# Learned estimates of DFT results for known or invented materials (not first-principles results)

crystal & symmetry & case & functional & remark & result \\
\hline
interface between PdTe and InP(110) & - & - & ML-r2SCAN with HSE06 band edges & this method failed a lab check & electron injection barrier 0.5 eV \\
amorphous Ba$_{0.6}$Sn$_{0.4}$O$_{1.4}$ gate dielectric on 4H-SiC & - & - & ML-r2SCAN with hybrid band edges & a learned potential made the glass; this method failed a lab check & electron tunneling barrier -0.8 eV \\
orthorhombic Ca$_4$Si$_3$Ag$_2$Sn$_3$ & Fmmm & - & ML-r2SCAN & - & electrical resistivity at 300 K 59 uOhm cm \\
monoclinic CaSeO$_3$ & P2$_1$/m & interstitial O, in the growth that favours it most & ML-r2SCAN with HSE06 band edges & further charges may be stable & formation energy ΔE$_f$ with the Fermi level at the center of the bandgap 1.9 eV \\
film of TiRu(110) [Pm$\bar{3}$m] on MgGeAs$_2$(001) [I$\bar{4}$2d] & - & - & ML-r2SCAN+rVV10 & this method failed a lab check & ideal work of separation (W$_{sep}$) 2.8 J/m2 \\
orthorhombic TiKCsO$_3$ & Pmc2$_1$ & - & ML-r2SCAN & - & E$_{form}$ -2.6 eV per atom \\
monoclinic Mg$_2$Sr$_2$Sb$_3$ & C2/m & - & ML-r2SCAN+rVV10 & without LO-TO splitting & highest Γ-point phonon frequency 276 cm^-1 \\
two-layer RuOCl$_2$ slab & - & - & ML-r2SCAN+rVV10 & this method failed a lab check & work of adhesion (W$_{ad}$) 0.27 J/m2 \\
NiAl(110)/Mg-terminated KMgF$_3$(001) stack & - & - & ML-r2SCAN+rVV10 with HSE06 band edges & - & electron injection barrier 4.3 eV \\
amorphous 71.5SiO2·21.2Y2O3·7.3MgO & - & - & an ML model of a learned potential & - & specific mass 3.4 g/cm3 \\
melt-quenched amorphous Si$_{0.6}$Al$_{0.24}$Y$_{0.16}$O$_{1.643}$N$_{0.105}$ & - & - & ML-r2SCAN & a learned potential made the glass & predicted band gap E$_g$ including band-tail states 4.1 eV \\
rhombohedral Tc$_3$Ta$_5$GeN$_2$ & R$\bar{3}$m & - & ML-r2SCAN & - & predicted energy band gap 0.0 eV \\